1. Mg1 Pt3 Sr3 [Cmcm]: ML-r²SCAN plasma frequency 3.09 eV
2. GaAs/In0.9375Al0.0625As0.5Sb0.5 on InP(001): ML-HSE06 + spin-orbit coupling (remark: this method failed a lab check) hole barrier from the first layer into the second -0.50 eV
3. Au1 Fe1 Mg1 Ni1 [R3m]: ML-r²SCAN plasma frequency 5.36 eV
4. Fm-3m Ag(111) on P4/nmm CaHCl(001), fit 2: ML-r²SCAN+rVV10 with HSE06 band edges (remark: this method failed a lab check) electron barrier 1.73 eV
5. KEuNpBr6 [P-31c]: ML-HSE06 estimated band gap 2.23 eV
6. monolayer SnO on HfTe2: ML-r²SCAN+rVV10 with HSE06 band edges (remark: this method failed a lab check) electron barrier 2.63 eV
7. Mg1 Te3 Zn2 [Cc]: ML-r²SCAN+rVV10, quasi-harmonic to first order mean linear thermal expansion at 300 K by r2SCAN 7.2 10⁻⁶/K
8. Mo(110) in contact with ThO2(110): ML-r²SCAN+rVV10 with HSE06 band edges electron barrier 2.20 eV